Machine-learning estimates, not calculations

GaN, interstitial W diffusion, 1+ charge state / ML-r2SCAN / migration barrier: 1.21 eV
alpha-Al2O3 (R-3c), Mo–P defect pair (MoAl–PAl) / ML-estimated HSE06 / binding energy for neutral defects (energy released on pairing): 1.02 eV
Si2N2O (Cmc21), La–O defect pair (LaSi–ON) / estimated HSE06 / binding energy for neutral defects (energy released on pairing): 5.56 eV
4H-SiC, diffusion of the Hf_Si-v_Si complex, 2- charge state / surrogate r2SCAN / migration barrier: 3.59 eV
bixbyite In2O3 (Ia-3), vacancy–Ni defect pair (v_In–Ni_i) / estimated HSE06 / binding energy for v_In^{×} + Ni_i^{•} -> (v_In-Ni_i)^{•} (energy released on pairing): 2.64 eV
GaP, Lu–P defect pair (Lu_Ga–P_i) / surrogate HSE06 (remark: shallow levels aren't counted) / donor ionization energy (+1/0): 1.31 eV
BN (F-43m), Ca–Hf defect pair (CaB–HfB) / estimated HSE06 / binding energy for Ca_B′ + Hf_B′ -> (Ca_B-Hf_B)′′ (energy released on pairing): 0.39 eV
monoclinic ZrO2 (P21/c), interstitial Li next to interstitial N / ML-HSE06 (remark: shallow levels aren't counted) / (+3/+2) CTL above the VBM: 1.81 eV
rhombohedral LiTaO3, interstitial Ge diffusion, neutral charge state / ML-estimated r2SCAN / migration barrier: 0.86 eV
GaAs, Ca–Co defect pair (Ca_Ga–Co_i) / ML-HSE06 / binding energy for Fermi energy at mid-gap (energy released on pairing): 0.47 eV
CuAu-I ordered InGaAs2 (P-4m2), C–F defect pair (CGa–FAs), ordered alloy / estimated HSE06 (remark: shallow levels aren't counted) / (+3/+2) CTL above the VBM: 0.06 eV
rhombohedral LaAlO3, In–C defect pair (In_La–C_i) / ML-predicted HSE06 (remark: shallow levels aren't counted) / (+1/0) CTL above the VBM: 3.08 eV